{"formula": "BaSi(PO4)2", "sg": "P21/c", "xc": "ML-DFT (r2SCAN)", "average ħω_LO [meV]": 56.4}
{"formula": "non-crystalline (SiO2)0.788(P2O5)0.152(La2O3)0.061", "xc": "ML-r²SCAN+rVV10", "remark": "a learned potential made the glass", "average cation coordination": 4.26}
{"formula": "BaZnP2O7", "sg": "P21/c", "xc": "ML-hybrid DFT (HSE06)", "reflectance R (hν < E_g)": 0.0575}
{"formula": "BaAg6Sn2", "sg": "P4/mmm", "xc": "ML-DFT (r2SCAN)", "product of resistivity and electron mean free path along the most favourable axis [×10⁻¹⁶ Ω m²]": 17.1}